| Compound | Symmetry | Theory | ω_p [eV] |
|---|---|---|---|
| La2Rh4Bi3 | Cmce, No. 64 | ML-r²SCAN | 2.39 |